At the ML-r2SCAN+rVV10 level, PtRhBa₄ (C2/c) shows a plasma frequency of 2.09 eV.
At the ML-r2SCAN+rVV10 level, MnAsSe (Pmn2₁) shows a plasma frequency of 2.75 eV.
At the ML-DFT-r2SCAN level, MgFePRu (Cmcm) shows a plasma frequency of 2.48 eV.
According to ML-DFT-r2SCAN, ZnRh4 (I4/mmm) has a plasma frequency of 5.25 eV.
At the ML-r2SCAN+U level, SmAlTlNiO4 (P4mm) shows a plasma frequency of 2.27 eV.
According to ML-DFT-r2SCAN, Pt₂IrRh₂Co₂ (C2/m) has a plasma frequency of 4.24 eV.
At the ML-DFT-r2SCAN level, BiRhCa₄ (C2/c) shows a plasma frequency of 1.97 eV.
At the ML-DFT-r2SCAN level, Ni₁₀MgY (Pmmm) shows a plasma frequency of 4.29 eV.
According to ML-DFT-r2SCAN, Re₂FeMn₃Ge₇ (Cm) has a plasma frequency of 1.90 eV.
At the ML-DFT-r2SCAN level, Pd₄IrAg₄Fe₃ (I4/m) shows a plasma frequency of 4.46 eV.
According to ML-DFT-r2SCAN, Rh₅W (Cmmm) has a plasma frequency of 5.39 eV.
According to ML-DFT-r2SCAN, Ga₈IrAu₂ (C2/m) has a plasma frequency of 4.83 eV.
At the ML-DFT-r2SCAN level, Ga₈Ru₃Sc₃ (Immm) shows a plasma frequency of 2.75 eV.
According to ML-r2SCAN+rVV10, Sr₃Ba₃Te₂AsCl₃ (I4/mmm) has a plasma frequency of 2.89 eV.
According to ML-DFT-r2SCAN, Pd₈WSr₂ (C2/m) has a plasma frequency of 2.57 eV.
According to ML-DFT-r2SCAN, BiNiAsO (P4/nmm) has a plasma frequency of 4.53 eV.